Estimated by a model fitted to DFT

The -4 state of Cd_Ga–V_Ga pair in GaSb (zinc-blende) was studied in surrogate r2SCAN, where its diffusion barrier equals 1.99 eV.

Interstitial Sb in the +5 charge state in LiTaO3 (rhombohedral) was studied in ML-HSE06, where its hopping barrier for long-range diffusion equals 3.55 eV.